All results below come from a machine-learned surrogate that estimates what the named method would give; none is a calculation or measurement. Some random noise has been added.

Q: What is the ML-predicted r2SCAN best-site segregation energy for an extra Hf atom between lattice sites at the buried interface of Ca-covered Si(001) (remark: an idealized interface)? A: -1.4 eV.
In the case of the RhSi (FeSi type)/SiGe(001) heterointerface hosting the Pt interstitial (remark: an idealized interface), the interface segregation energy (referenced to the dopant inside the semiconductor, negative if the best interface site attracts it) from ML-predicted r2SCAN is -2.2 eV.
This section concerns the Ta_i defect at the buried interface of PdSi-covered Si(110) (remark: an idealized interface), whose segregation energy per atom (most stable interface position minus a position inside the semiconductor) in ML-predicted r2SCAN is -2.0 eV.
The ML-predicted r2SCAN data give the best-site segregation energy (interface minus semiconductor interior) for an interface between amorphous La0.6Sc0.4O1.5 and SiGe(001) containing a single S atom replacing Si (remark: an idealized interface; a learned potential made the glass) as about -1.5 eV.
Method: ML-predicted r2SCAN; property: segregation energy per atom (most stable interface position minus a position inside the semiconductor); structure: the B_Si substitutional defect placed at the ScGe (CrB type)-on-Si(001) interface (remark: an idealized interface); value: -1.08 eV.
In the ML-predicted r2SCAN description of the Ti interstitial at an interface site in the amorphous ErLaO3/Si(001) stack (remark: an idealized interface; a learned potential made the glass), the best-site segregation energy (interface minus semiconductor interior) is about -6.75 eV.
If ML-predicted r2SCAN is used for substitutional Bi at the SiGe(110) face beneath a layer of ScGa (relaxed from COD 2310243) (remark: an idealized interface), the resulting bulk-to-interface segregation energy is about -1.2 eV.
For an extra vanadium atom between lattice sites at the interface that Si(111) forms with YGe (remark: an idealized interface), the ML-predicted r2SCAN interfacial segregation energy (energy at the preferred interface site, taking the semiconductor interior as zero) is -1.5 eV.
When a single Nb interstitial where CoAl meets Si(001) (remark: an idealized interface) is treated with ML-predicted r2SCAN, the bulk-to-interface segregation energy is about -1.95 eV.
We consider a substitutional S atom where VRh3 meets SiGe(001) (remark: an idealized interface), for which the ML-predicted r2SCAN interfacial segregation energy is -2.1 eV.
As for interstitial Sc at an interface site in the ScGe (CrB type)/SiGe(001) stack (remark: an idealized interface), the segregation energy (final minus initial energy as the dopant leaves the semiconductor interior for the best interface site) with ML-predicted r2SCAN comes out at -1.84 eV.
The dopant segregation energy (positive if the dopant prefers the semiconductor interior to every interface site) that ML-predicted r2SCAN assigns to the Na/Ge(111) interface with substitutional Ga (remark: an idealized interface) is about 0.0 eV.
System: one Se atom in place of a host Si atom at the interface between Hf2Ga3 and Si(110) (remark: an idealized interface); functional: ML-predicted r2SCAN; best-site segregation energy: about -3.4 eV.
As for the S-on-Si substitution located at the Si(110)/Ti boundary (remark: an idealized interface), the minimum segregation energy (interface minus semiconductor interior, at the most favourable site) with ML-predicted r2SCAN comes out at about -3.2 eV.
